Calculated results with some random noise added

zinc-blende AlAs, He on interstitial sites in the 0 charge state by approximate r2SCAN -> migration barrier (in all three dimensions) 0.37 eV
ZnSe (space group F-43m), Ta migration by the interstitial mechanism, zinc-blende, charge +2, unpaired electrons: 3 by approximate r2SCAN (remark: If the spin changes on the way, to 1 unpaired electrons, the barrier in r2SCAN could be as low as 1.30 eV) -> migration enthalpy (in all three dimensions) 1.49 eV
Si2N2O (space group Cmc21), interstitial Cr [+2], orthorhombic, unpaired electrons: 4 by approximate r2SCAN -> energy barrier for diffusion (excluding formation) (along [0 0 1]) 0.56 eV
In2O3 (space group Ia-3), As interstitial carrying total charge +3, bixbyite by approximate r2SCAN -> migration energy (in all three dimensions) 1.74 eV
Ir (space group Fm-3m), interstitial O, fcc by approximate r2SCAN -> migration enthalpy (in all three dimensions) 2.81 eV
BAs, Ni_i in the 0 charge state, zinc-blende by approximate r2SCAN -> kinetic barrier to long-range diffusion (in all three dimensions) 1.11 eV
BN (space group F-43m), Cr migration by the interstitial mechanism, zinc-blende, charge 0 by approximate r2SCAN (remark: At the highest saddle the closed shell isn't the lowest electronic state) -> long-range migration barrier (in all three dimensions) 4.61 eV
θ-Al2O3, substitutional La on the Al sublattice diffusing with a Al vacancy in the -3 charge state by approximate HSE06 (remark: The r2SCAN search in the smaller supercell gave a path whose top lies 0.3 eV above this path's highest saddle in that same cell) -> rate-limiting migration barrier (along [0 1 0]) 3.46 eV
InGaAs2 (space group P-4m2), molybdenum migration by the interstitial mechanism, ordered zinc-blende, charge +2, unpaired electrons: 2 by approximate HSE06 (remark: The search reached its limit of time before it had tried every likely hop, so a lower path is likelier than usual; If the spin changes on the way, to 4 unpaired electrons, the barrier in r2SCAN could be as low as 0.62 eV; If the spin changes on the way, to 4 unpaired electrons, the barrier in HSE06 could be as low as 0.62 eV) -> long-range migration barrier (within the (0 0 1) plane) 1.09 eV
GaAs (space group F-43m), Y_Ga bound to a nearest-neighbour Ga vacancy [-3], zinc-blende by approximate r2SCAN -> migration barrier (in all three dimensions) 2.85 eV
ZnS, vacancy-mediated Al_Zn (V_Zn partner) in charge state -1, zinc-blende by approximate r2SCAN -> kinetic barrier to long-range diffusion (in all three dimensions) 1.24 eV
YOF (space group R-3m), In migration by the interstitial mechanism, rhombohedral, charge +3 by approximate HSE06 (remark: r2SCAN's barrier changed by +0.36 eV from the smaller supercell to the larger, so it may not be converged in the cell's size; In r2SCAN the search met a form with two or more host atoms on other elements' sites, 3.2 eV under the path's top; The lowest form's or the saddle's largest moves, in the smaller cell and then in HSE06, add up to over 0.8 Å, so HSE06's value is less sure) -> migration barrier (within the (0 0 1) plane) 3.11 eV
Ge (space group Fd-3m), N migration by the interstitial mechanism, diamond-cubic, charge -1 by approximate r2SCAN (remark: At the lowest form or the saddle a carrier is only weakly bound, and spreads over much of the supercell) -> migration barrier (in all three dimensions) 0.42 eV
ZrO2 (space group P21/c), Ge hopping via vacancies, monoclinic, on Zr's site, paired with a vacancy of Zr, charge -4 by approximate r2SCAN -> activation energy for migration (along [0 0 1]) 2.65 eV
rutile SnO2, interstitial Cl, q = -1 by approximate r2SCAN -> kinetic barrier to long-range diffusion (along [0 0 1]) 0.36 eV
YF3 (space group Pnma), nickel migration by the interstitial mechanism, orthorhombic, charge 0 by approximate r2SCAN -> migration barrier (along [0 1 0]) 0.86 eV
wurtzite ZnO, interstitially diffusing Sb in the +3 charge state by approximate r2SCAN (remark: In r2SCAN a form with the displaced host atom further from the guest, or the host further rearranged, lies up to 0.3 eV below the lowest compact form) -> migration enthalpy (within the (0 0 1) plane) 0.68 eV
InP, Mo interstitial with charge +1, zinc-blende, unpaired electrons: 5 by approximate r2SCAN (remark: The test that the top is a first-order saddle didn't settle) -> energy barrier for diffusion (excluding formation) (in all three dimensions) 1.19 eV
SiC (space group P63mc), N_C-V_C pair [+2], 4H, unpaired electrons: 1 by approximate r2SCAN -> hopping barrier for long-range diffusion (within the (0 0 1) plane) 4.63 eV
fcc Rh (space group Fm-3m), vacancy-mediated vanadium diffusion on the Rh sublattice by approximate DFT (r2SCAN) -> 3D migration barrier 1.69 eV
SrTiO3, diffusing Co interstitials in the +2 charge state, tetragonal, unpaired electrons: 1 by approximate r2SCAN (remark: The search reached its limit of time before it had tried every likely hop, so a lower path is likelier than usual; If the spin changes on the way, to 3 unpaired electrons, the barrier in r2SCAN could be as low as 1.56 eV; If the spin changes on the way, to 3 unpaired electrons, the barrier in HSE06 could be as low as 1.48 eV) -> activation energy for migration (in all three dimensions) 1.68 eV
C54 TiSi2, interstitial C by approximate r2SCAN -> energy barrier for diffusion (excluding formation) (along [1 0 0]) 0.66 eV
GaN, interstitial La [+3], wurtzite by approximate r2SCAN (remark: In r2SCAN a form with the displaced host atom further from the guest, or the host further rearranged, lies up to 0.8 eV below the lowest compact form) -> kinetic barrier to long-range diffusion (within the (0 0 1) plane) 0.96 eV
HfO2 (space group Pca21), interstitial Cu atoms carrying total charge +1, polar orthorhombic by approximate r2SCAN -> kinetic barrier to long-range diffusion (along [0 0 1]) 1.07 eV